# Machine-learning estimates (not simulated directly)

ML-r²SCAN predicts that tetragonal PtRh2Zr3 (space group P4/mmm, tetragonal) has a lowest plasma frequency of 4.4 eV.
ML-r²SCAN predicts that hexagonal Be2Pd3Th (space group P6/mmm, hexagonal) has a states at Fermi level with spin-orbit coupling of 0.46 per eV per atom.